ZnSb(010) [Pbca]/Bi2Se3(0001) [R-3m] by ML-r2SCAN+rVV10 with HSE06 band edges -> VBO (ZnSb relative to Bi2Se3) 1.1 eV
La2Zr2O7(110) [Fd-3m]/NbRuSb(110) [F-43m], fit 3 by ML-r2SCAN+rVV10 with HSE06 band edges -> VBO (La2Zr2O7 relative to NbRuSb) -3.3 eV
Ca2SiO4(110) [Pnma]/CuAlSe2(103) [I-42d] by ML-r2SCAN+rVV10 with HSE06 band edges -> VBO (Ca2SiO4 relative to CuAlSe2) -2.6 eV
Fm-3m CaTe(100) on F-43m LiAlSi(110) by ML-r2SCAN+rVV10 with HSE06 band edges -> VBO (CaTe relative to LiAlSi) -1.2 eV
P63/mmc BN(0001) on I-42d CuAlTe2(110) by ML-r2SCAN+rVV10 with HSE06 band edges -> VBO (BN relative to CuAlTe2) -1.6 eV
BiOF(001) [P4/nmm]/ZrO2(110) [Fm-3m] by ML-r2SCAN+rVV10 with HSE06 band edges -> VBO (BiOF relative to ZrO2) -1.1 eV
Cmcm Ta3N5(001) on P63mc ZnO(0001)B, fit 2 by ML-r2SCAN+rVV10 with HSE06 band edges -> VBO (Ta3N5 relative to ZnO) 1.1 eV
CaMg2Bi2(0001) [P-3m1]/InP(111)B [F-43m], fit 2 by ML-r2SCAN+rVV10 with HSE06 band edges -> VBO (CaMg2Bi2 relative to InP) 0.9 eV
TiCoSb(110) [F-43m]/SiO2(100) [I-42d] by ML-r2SCAN+rVV10 with HSE06 band edges -> VBO (TiCoSb relative to SiO2) 4.0 eV
CaF2(110) [Fm-3m]/AlAs(100) [F-43m] by ML-r2SCAN+rVV10 with HSE06 band edges -> VBO (CaF2 relative to AlAs) -6.0 eV
CaF2(110) [Fm-3m]/Zr3GeO8(101) [I-42m] by ML-r2SCAN+rVV10 with HSE06 band edges -> VBO (CaF2 relative to Zr3GeO8) -2.5 eV
HfO2(110) [Fm-3m]/GaN(11-20) [P63mc] by ML-r2SCAN+rVV10 with HSE06 band edges -> VBO (HfO2 relative to GaN) -1.5 eV
LaAlO3(01-12) [R-3c]/Cu2SiSe3(010) [Cc] by ML-r2SCAN+rVV10 with HSE06 band edges -> VBO (LaAlO3 relative to Cu2SiSe3) -2.5 eV
MgGeAs2(001) [I-42d]/BaZnSe2(01-12) [P3121] by ML-r2SCAN+rVV10 with HSE06 band edges -> VBO (MgGeAs2 relative to BaZnSe2) 0.9 eV
CaTiO3(001) [Pnma]/DyCl3(001) [Cmcm] by ML-r2SCAN+rVV10 with HSE06 band edges (remark: 4f levels left out) -> VBO (CaTiO3 relative to DyCl3) 0.1 eV
RbAlF4(001) [P4/mbm]/Bi2SiO5(100) [Cmc21] by ML-r2SCAN+rVV10 with HSE06 band edges -> VBO (RbAlF4 relative to Bi2SiO5) -0.8 eV
P21/c La2SiO5(010) on Fm-3m TbN(100), fit 2 by ML-r2SCAN+rVV10 with HSE06 band edges (remark: 4f levels left out) -> VBO (La2SiO5 relative to TbN) -3.2 eV
I4mm BaSrTi2O6(100) [perovskite (110)] on R-3m TlBiS2(10-11), fit 2 by ML-r2SCAN+rVV10 with HSE06 band edges -> VBO (BaSrTi2O6 relative to TlBiS2) -2.4 eV
P212121 BaSiO3(001) on I-42m NiSi3P4(100) by ML-r2SCAN+rVV10 with HSE06 band edges -> VBO (BaSiO3 relative to NiSi3P4) -3.3 eV
HfSiO4(100) [I41/amd]/ZrO2(100) [P42/nmc], fit 2 by ML-r2SCAN+rVV10 with HSE06 band edges -> VBO (HfSiO4 relative to ZrO2) -0.5 eV
BN(110) [F-43m]/RbYS2(11-20) [R-3m] by ML-r2SCAN+rVV10 with HSE06 band edges -> VBO (BN relative to RbYS2) -1.2 eV
P42/n Ag4SiO4(110) on Fm-3m GeTe(110) by ML-r2SCAN+rVV10 with HSE06 band edges -> VBO (Ag4SiO4 relative to GeTe) -1.4 eV
Ca3WO6(010) [P21/c]/La2Zr2O7(110) [Fd-3m] by ML-r2SCAN+rVV10 with HSE06 band edges -> VBO (Ca3WO6 relative to La2Zr2O7) -0.4 eV
HfO2(101) [P42/nmc]/TcP3(100) [Pnma] by ML-r2SCAN+rVV10 with HSE06 band edges -> VBO (HfO2 relative to TcP3) -3.4 eV
Rb2Te(111) [Fm-3m]/Al2O3(0001) [R-3c] by ML-r2SCAN+rVV10 with HSE06 band edges -> VBO (Rb2Te relative to Al2O3) 2.3 eV
TiO2(112) [I41/amd]/Ga2O3(100) [C2/m] by ML-r2SCAN+rVV10 with HSE06 band edges -> VBO (TiO2 relative to Ga2O3) -0.3 eV
InN(11-20) [P63mc]/SiO2(01-11) [P3221] by ML-r2SCAN+rVV10 with HSE06 band edges -> VBO (InN relative to SiO2) 2.6 eV
CaIn2P2(0001) [P63/mmc]/Bi2Sn2O7(110) [Fd-3m] by ML-r2SCAN+rVV10 with HSE06 band edges -> VBO (CaIn2P2 relative to Bi2Sn2O7) 2.6 eV
MoTe2(0001) [P63/mmc]/SrBiO3(010) [P21/c] by ML-r2SCAN+rVV10 with HSE06 band edges -> VBO (MoTe2 relative to SrBiO3) 0.0 eV
CdS(110) [F-43m]/BeF2(10-10) [P3121] by ML-r2SCAN+rVV10 with HSE06 band edges -> VBO (CdS relative to BeF2) 4.8 eV
P42/mnm SnO2(101) on Pbca HfO2(001) by ML-r2SCAN+rVV10 with HSE06 band edges -> VBO (SnO2 relative to HfO2) 0.4 eV
I4/mcm SrS2(100) on Pnma Sb2Se3(100) by ML-r2SCAN+rVV10 with HSE06 band edges -> VBO (SrS2 relative to Sb2Se3) 0.7 eV